A fitted model's guesses

ML-r2SCAN gives Gd₃Ta₂GeN₂O₂ [No. 63] a 550 nm reflectance of 42 %.
ML-r2SCAN predicts that MoPdAg₂ [No. 129] has a 550 nm reflectance of 64 %.
ML-r2SCAN predicts that Ca₂Ni₆InP [No. 166] has a 550 nm reflectance of 55 %.
ML-r2SCAN predicts that YScCo2Si2 [P-3m1] has a 550 nm reflectance of 45 %.
ML-r2SCAN+rVV10 predicts that Nb₄Bi₃W₃Se₈ [No. 59] has a 550 nm reflectance of 43 %.
ML-r2SCAN gives TaMg₃ [No. 166] a 550 nm reflectance of 65 %.
ML-r2SCAN gives LaPtSi₃ [No. 11] a 550 nm reflectance of 50 %.
ML-r2SCAN gives Ca₂La₉Zn₃Pd₈Au₃ [No. 119] a 550 nm reflectance of 49 %.
ML-r2SCAN gives Ru₂MgGa₈ [No. 123] a 550 nm reflectance of 54 %.
ML-r2SCAN predicts that Hf₁₅Al₃Zn₁₅SiSn₃ [No. 148] has a 550 nm reflectance of 54 %.
ML-r2SCAN predicts that CaLa3ZnCd6Ga8 [I4/mmm] has a 550 nm reflectance of 63 %.
ML-r2SCAN predicts that Ca₅Mg₄In [No. 123] has a 550 nm reflectance of 60 %.